Properties predicted by machine learning for possibly hypothetical materials

compound & symmetry & theory & plasma frequency [eV] \\
\hline
Ti4C2BiAs & P-6m2 & ML-DFT (r2SCAN) & 4.02 \\